Estimated by a model fitted to DFT

Crystal; Theory; Remark; Work of separation [J/m²]
film of TaO2(100) on Pd3Sn(100); surrogate r2SCAN+rVV10; -; 1.64
film of Ti4O5(001) on CsHgF3(100); surrogate r2SCAN+rVV10; this method failed a lab check: work of separation; 3.71